Output of a DFT surrogate for real and hypothetical materials (not simulated directly).

ML-r²SCAN+rVV10 predicts that Rh(111) on ReB2(10−10) (rhenium diboride structure) (remark: this method failed a lab check) has an ideal work of separation (W_sep) of 5.23 J m-2. ML-r²SCAN+rVV10 gives TiN(001) bonded to calcite-structured CaCO₃(101̄4) (remark: this method failed a lab check) an ideal work of separation (W_sep) of 0.71 J m-2. ML-r²SCAN+rVV10 gives Re(0001) bonded to matlockite-structured LaOBr(001) (remark: this method failed a lab check) an ideal work of separation (W_sep) of 0.52 J m-2. ML-r²SCAN+rVV10 gives Ir(001) bonded to FeSi-structured CoSi(110) (remark: this method failed a lab check) an ideal work of separation (W_sep) of 4.72 J m-2.